ML estimates for real and hypothetical materials (not simulated directly).

ML-r2SCAN run on Co₃Bi₉Si (P6₃/mmc) finished: mean imaginary part of the interband dielectric function from 800 to 2500 nm = 52.8
ML-r2SCAN run on ScNi₃ (Pnnm) finished: mean imaginary part of the interband dielectric function from 800 to 2500 nm = 46.8
ML-r2SCAN run on HfIr₄Pd (F4̄3m) finished: mean imaginary part of the interband dielectric function from 800 to 2500 nm = 71.8
ML-r2SCAN run on Al₉In₂Ge₂As₂Pd₉ (P3̄m1) finished: mean imaginary part of the interband dielectric function from 800 to 2500 nm = 34.5
ML-r2SCAN run on YIn₂Ga₁₅Cu (R3̄m) finished: mean imaginary part of the interband dielectric function from 800 to 2500 nm = 98.8
ML-r2SCAN run on Al2Zn12SbPd15 (P4/mmm) finished: mean imaginary part of the interband dielectric function from 800 to 2500 nm = 30.4
ML-r2SCAN run on GdHfMg16Al12Co7 (I-43m) finished: mean imaginary part of the interband dielectric function from 800 to 2500 nm = 45.4
ML-r2SCAN+rVV10 run on Sb3Te2Se2 (C2/m) finished: mean imaginary part of the interband dielectric function from 800 to 2500 nm = 24.3
ML-r2SCAN run on Sr₄Sc₈V₃Ge₃O₄ (P3m1) finished: mean imaginary part of the interband dielectric function from 800 to 2500 nm = 15.7
ML-r2SCAN run on MoIr2Si3 (Pmc21) finished: mean imaginary part of the interband dielectric function from 800 to 2500 nm = 23.9
ML-r2SCAN run on SrAu₄In (C2/m) finished: mean imaginary part of the interband dielectric function from 800 to 2500 nm = 46.2
ML-r2SCAN run on Ru₄Mg₁₃ (C2/m) finished: mean imaginary part of the interband dielectric function from 800 to 2500 nm = 31.5
ML-r2SCAN run on Sc4AgSnN2 (P-6m2) finished: mean imaginary part of the interband dielectric function from 800 to 2500 nm = 32.7
ML-r2SCAN run on Sc2IrGa3 (P63/mmc) finished: mean imaginary part of the interband dielectric function from 800 to 2500 nm = 28.1
ML-r2SCAN run on Hf₃Ti₂TaN₆ (C2/m) finished: mean imaginary part of the interband dielectric function from 800 to 2500 nm = 32.3
ML-r2SCAN run on Sr2Cu2Au (Immm) finished: mean imaginary part of the interband dielectric function from 800 to 2500 nm = 30.6
ML-r2SCAN run on SrAgGa6 (P4/mmm) finished: mean imaginary part of the interband dielectric function from 800 to 2500 nm = 38.0
ML-r2SCAN run on SnIn2VO8 (Cmmm) finished: mean imaginary part of the interband dielectric function from 800 to 2500 nm = 2.3
ML-r2SCAN run on Sc2PdGe3 (P63/mmc) finished: mean imaginary part of the interband dielectric function from 800 to 2500 nm = 30.2
ML-r2SCAN+rVV10 run on Ac₃La₇In₂PN₈ (C2/m) finished: mean imaginary part of the interband dielectric function from 800 to 2500 nm = 6.6
ML-r2SCAN run on Ni₅Cu₄Ge (P4/mmm) finished: mean imaginary part of the interband dielectric function from 800 to 2500 nm = 42.9
ML-r2SCAN run on HfCoGa₃ (P2₁/m) finished: mean imaginary part of the interband dielectric function from 800 to 2500 nm = 34.1
ML-r2SCAN run on Sc₁₆Fe₉Ag₃Au₄ (P4/mmm) finished: mean imaginary part of the interband dielectric function from 800 to 2500 nm = 28.7
ML-r2SCAN run on MgNi₂Ga₃ (P4/mmm) finished: mean imaginary part of the interband dielectric function from 800 to 2500 nm = 34.3
ML-r2SCAN run on Nb₂Zn₃ (P4/m) finished: mean imaginary part of the interband dielectric function from 800 to 2500 nm = 38.5
ML-r2SCAN run on Mg2SnBi4 (R3m) finished: mean imaginary part of the interband dielectric function from 800 to 2500 nm = 39.0
ML-r2SCAN run on NbMo₂Al (Fm3̄m) finished: mean imaginary part of the interband dielectric function from 800 to 2500 nm = 55.1
ML-r2SCAN run on Al₂Zn₂CuRh₃ (Cmme) finished: mean imaginary part of the interband dielectric function from 800 to 2500 nm = 30.2
ML-r2SCAN run on Co5Cu (Cmmm) finished: mean imaginary part of the interband dielectric function from 800 to 2500 nm = 38.1
ML-r2SCAN run on Ir5Be3Si2 (P212121) finished: mean imaginary part of the interband dielectric function from 800 to 2500 nm = 29.1
ML-r2SCAN run on Au₈Zn₂Al₃ (Cmmm) finished: mean imaginary part of the interband dielectric function from 800 to 2500 nm = 52.9
ML-r2SCAN run on Zr₃Mn₄Si₅ (P2/m) finished: mean imaginary part of the interband dielectric function from 800 to 2500 nm = 38.7